Al host with S solute at T = 850 K by ML-DFT (r2SCAN) -> segregation free energy at grain boundaries (ΔF$_{seg}$) -1.02 eV
Al host with Ta solute at T = 400 K by ML-DFT (r2SCAN) -> segregation free energy at grain boundaries (ΔF$_{seg}$) -0.33 eV
W host with O solute at T = 800 K by ML-DFT (r2SCAN) -> segregation free energy at grain boundaries (ΔF$_{seg}$) -3.13 eV
Fe in Ir at 600 K by ML-DFT (r2SCAN) -> segregation free energy at grain boundaries (ΔF$_{seg}$) -0.16 eV
Sb in Cu at 650 K by ML-DFT (r2SCAN) -> segregation free energy at grain boundaries (ΔF$_{seg}$) -0.72 eV
Ru host with V solute at T = 600 K by ML-DFT (r2SCAN) -> segregation free energy at grain boundaries (ΔF$_{seg}$) -0.18 eV
W host with Tc solute at T = 700 K by ML-DFT (r2SCAN) -> segregation free energy at grain boundaries (ΔF$_{seg}$) -0.61 eV
Mo host with Sn solute at T = 600 K by ML-DFT (r2SCAN) -> segregation free energy at grain boundaries (ΔF$_{seg}$) -0.92 eV
V in W at 750 K by ML-DFT (r2SCAN) -> segregation free energy at grain boundaries (ΔF$_{seg}$) -0.16 eV
Al host with H solute at T = 900 K by ML-DFT (r2SCAN) -> segregation free energy at grain boundaries (ΔF$_{seg}$) -0.18 eV
W host with Re solute at T = 550 K by ML-DFT (r2SCAN) -> segregation free energy at grain boundaries (ΔF$_{seg}$) -0.58 eV
Cu host with Te solute at T = 900 K by ML-DFT (r2SCAN) -> segregation free energy at grain boundaries (ΔF$_{seg}$) -0.91 eV
Pt host with Mg solute at T = 900 K by ML-DFT (r2SCAN) -> segregation free energy at grain boundaries (ΔF$_{seg}$) 0.06 eV
Ti host with F solute at T = 500 K by ML-DFT (r2SCAN) -> segregation free energy at grain boundaries (ΔF$_{seg}$) -0.19 eV
Li in Co at 650 K by ML-DFT (r2SCAN) -> segregation free energy at grain boundaries (ΔF$_{seg}$) -0.24 eV
Cu host with Au solute at T = 500 K by ML-DFT (r2SCAN) -> segregation free energy at grain boundaries (ΔF$_{seg}$) -0.33 eV
Mo host with Sn solute at T = 500 K by ML-DFT (r2SCAN) -> segregation free energy at grain boundaries (ΔF$_{seg}$) -0.94 eV
C in Co at 400 K by ML-DFT (r2SCAN) -> segregation free energy at grain boundaries (ΔF$_{seg}$) -0.69 eV
Tc in Ag at 650 K by ML-DFT (r2SCAN) -> segregation free energy at grain boundaries (ΔF$_{seg}$) -0.03 eV
Al host with Na solute at T = 900 K by ML-DFT (r2SCAN) -> segregation free energy at grain boundaries (ΔF$_{seg}$) -0.76 eV
Ir in Ni at 700 K by ML-DFT (r2SCAN) -> segregation free energy at grain boundaries (ΔF$_{seg}$) -0.21 eV
Rh host with Mn solute at T = 650 K by ML-DFT (r2SCAN) -> segregation free energy at grain boundaries (ΔF$_{seg}$) -0.13 eV
Al host with O solute at T = 550 K by ML-DFT (r2SCAN) -> segregation free energy at grain boundaries (ΔF$_{seg}$) -0.33 eV
Hf in Au at 600 K by ML-DFT (r2SCAN) -> segregation free energy at grain boundaries (ΔF$_{seg}$) -0.17 eV
Fe in Cu at 750 K by ML-DFT (r2SCAN) -> segregation free energy at grain boundaries (ΔF$_{seg}$) -0.14 eV
Ag host with K solute at T = 800 K by ML-DFT (r2SCAN) -> segregation free energy at grain boundaries (ΔF$_{seg}$) -0.79 eV
Ag host with In solute at T = 800 K by ML-DFT (r2SCAN) -> segregation free energy at grain boundaries (ΔF$_{seg}$) -0.11 eV
Au in Cu at 550 K by ML-DFT (r2SCAN) -> segregation free energy at grain boundaries (ΔF$_{seg}$) -0.33 eV
Mo host with I solute at T = 900 K by ML-DFT (r2SCAN) -> segregation free energy at grain boundaries (ΔF$_{seg}$) -1.69 eV
Pd host with Nb solute at T = 900 K by ML-DFT (r2SCAN) -> segregation free energy at grain boundaries (ΔF$_{seg}$) -0.07 eV
Cu in Rh at 800 K by ML-DFT (r2SCAN) -> segregation free energy at grain boundaries (ΔF$_{seg}$) -0.24 eV
Mo host with In solute at T = 450 K by ML-DFT (r2SCAN) -> segregation free energy at grain boundaries (ΔF$_{seg}$) -0.95 eV